Estimates from a network trained on simulations (not simulated directly).

Formula & Symmetry & Case & Functional & Result \\
\hline
Ag$_{3}$Al$_{3}$Au$_{20}$Ba$_{3}$Zn$_{6}$ & I4/m & - & ML-DFT-r2SCAN & compression modulus 96 GPa \\
Li2MgBr4 & Pbam & (111) surface & ML-DFT-r2SCAN & ionisation energy 7.08 eV \\